Machine-learning estimates, not calculations

| formula | method | remark | work of separation [J/m²] |
|---|---|---|---|
| interface between RuAl(110) and WSi2(001) | surrogate r2SCAN+rVV10 | this method has passed no lab check, and failed one on pairs that react | 4.24 |